{"compound": "Re(10-10) contact to 1L PdS2", "method": "ML-r²SCAN+rVV10 with HSE06 band edges", "remark": "this method failed a lab check", "electron Schottky barrier [eV]": 1.22}
{"compound": "Ni(100) contact to 1L InSe", "method": "ML-r²SCAN+rVV10 with HSE06 band edges", "remark": "this method failed a lab check", "electron Schottky barrier [eV]": 0.58}